Estimates, from a fitted model

CaV0.5W0.5O3    ML-estimated refractive index    2.02
Typical ML-estimated refractive index of GeH8N2Cl6: 1.70
Pb0.552Cd0.2648Mn0.0082Sr0.175F2 has an ML-estimated refractive index of 1.67 at room temperature.